# Approximate values from a learned model for known or invented materials (not first-principles results)

With ML-DFT-r2SCAN, we obtain for a NiGa/InGaAs2(001) Schottky junction a γ_int of 0.95 J/m^2. With ML-DFT-r2SCAN, we obtain for a TiCo2/GaAs(001) Schottky junction a γ_int of 0.94 J/m^2. Calculations on a Sn4As3/In2AsP(001) Schottky junction with ML-DFT-r2SCAN yield a γ_int of 0.52 J/m^2. Calculations on a Mo3Ge/AlGaN2(0001) Schottky junction with ML-DFT-r2SCAN yield a γ_int of 1.86 J/m^2. Calculations on a NbPd3/AlGaAs2(001) Schottky junction with ML-DFT-r2SCAN yield a γ_int of 0.56 J/m^2. With ML-DFT-r2SCAN, we obtain for an YRh2/CdSe(000-1) Schottky junction a γ_int of -0.28 J/m^2. Calculations on a PdSn/AlGaSb2(001) Schottky junction with ML-DFT-r2SCAN yield a γ_int of 0.49 J/m^2. With ML-DFT-r2SCAN, we obtain for Ni2B on InAlAs2(001) a γ_int of 1.31 J/m^2. Calculations on TiAl on α-Ga2O3(0001) with ML-DFT-r2SCAN yield a γ_int of -3.87 J/m^2. Calculations on VRh3 on CdTe(001) with ML-DFT-r2SCAN yield a γ_int of 0.91 J/m^2. Calculations on a Nb3Ir/SiGe(001) Schottky junction with ML-DFT-r2SCAN yield a γ_int of 0.60 J/m^2. Calculations on ErZn12 on CdSe(0001) with ML-DFT-r2SCAN yield a γ_int of 0.09 J/m^2. Calculations on Ni5Ga3 on ZnS(110) with ML-DFT-r2SCAN yield a γ_int of 1.22 J/m^2. With ML-DFT-r2SCAN, we obtain for RhIn on Si(001), with segregated Te a γ_int of 0.24 J/m^2. Calculations on a Sc3Si5/GaN(000-1) Schottky junction with ML-DFT-r2SCAN yield a γ_int of -0.04 J/m^2. Calculations on Er5Si3 on AlN(10-10) with ML-DFT-r2SCAN yield a γ_int of 1.47 J/m^2.